Surrogate-model predictions for materials that may not exist.

With ML-DFT (PBEsol), we obtain for a (001)-oriented surface of Au₂AgSi₃Mn₂P₆ (space group No. 121) a work function φ of 4.84 eV.
Calculations on a neutral vacancy on the Cr sublattice (V(Cr)) in CaCr₃ (space group No. 225) (under chromium-rich conditions) with ML-DFT (r2SCAN) yield a formation energy E_f of 0.74 eV.
With ML-r²SCAN+rVV10, we obtain for ScCaK₂As₃P₂ (space group No. 143) (temperature: 300 K) a monoisotopic lattice thermal conductivity of 1.94 W/(m·K).
Calculations on the interface of SrZrO₃ with YSc₀.₇₅In₀.₂₅O₃, strained to AgTa₀.₂₅Nb₀.₇₅O₃ (001) with an ML model of a dielectric-dependent hybrid with spin–orbit coupling (remark: this method failed a lab check) yield a CBO (YSc₀.₇₅In₀.₂₅O₃ − SrZrO₃) of 1.32 eV.
Calculations on a (112)-oriented surface of Al₄Fe₈Zr (space group No. 139) with ML-DFT (r2SCAN) yield a work function φ of 4.18 eV.
Calculations on P63/mmc SrAgP(10-12) on F-43m ZnSe(100), fit 2 with ML-r²SCAN+rVV10 with HSE06 band edges yield a VBO (SrAgP − ZnSe) of 1.49 eV.
Calculations on Sc₄ZrHfLa₄C₈ (space group No. 87) with ML-DFT (r2SCAN) yield a resistivity ρ at 300 K of 93 uOhm cm.
With ML-DFT (r2SCAN), we obtain for melt-quenched amorphous silicon barium oxynitride (Si₀.₉₁Ba₀.₀₉O₀.₉₇₅N₀.₆₂₃) (remark: a learned potential made the glass) a total dielectric constant (electronic + ionic) of 6.81.